Values estimated by a neural network for known or invented materials (not calculations)

With ML-DFT-r2SCAN, we obtain for the (10-1) surface of Cu5Fr2In5(SO4)12 (P-1) a surface energy per unit area of 0.40 J/m^2.
Calculations on the (001) surface of W₃GaB₃ (Cmcm) with ML-DFT-r2SCAN yield a surface energy per unit area of 2.21 J/m^2.
Calculations on the junction between SrHfO₃ and PbTi₀.₇₅Hf₀.₂₅O₃ on a (001) SrZr₀.₅Hf₀.₅O₃ substrate with an ML model of a dielectric-dependent hybrid+SOC (remark: this method failed a lab check) yield a VBO (SrHfO₃ − PbHf₀.₂₅Ti₀.₇₅O₃) of -1.41 eV.
With ML-r2SCAN with hybrid band edges, we obtain for the amorphous Sr₀.₈Pr₀.₂O₁.₅₄N₀.₁₇–GaN interface (remark: a learned potential made the glass; this method failed a lab check; 4f levels left out) a CBO (Sr₀.₈Pr₀.₂O₁.₅₄N₀.₁₇ relative to GaN) of 1.03 eV.
Calculations on amorphous La0.6Ga0.4O1.5 on Si with ML-r2SCAN with hybrid band edges (remark: a learned potential made the glass; this method failed a lab check) yield a CBO (La₀.₆Ga₀.₄O₁.₅ relative to Si) of 1.41 eV.
With ML-DFT-r2SCAN, we obtain for melt-quenched amorphous La₀.₅₄Y₀.₄₆O₀.₉₁₃N₀.₃₉₁ (remark: a learned potential made the glass) a low-frequency dielectric constant of 24.8.
Calculations on Pm3̄m CsCl(110) contacted by P4₂/mnm RuO₂(110) with ML-r2SCAN+rVV10 with HSE06 band edges (remark: this method failed a lab check) yield a Schottky barrier to the conduction band of 3.66 eV.
With ML-r2SCAN+rVV10, we obtain for Sr(001) on MoN-ended MoN(11−20) (δ-MoN structure) (remark: this method failed a lab check) a reversible work per unit area to separate the interface into two free surfaces of 2.00 J/m^2.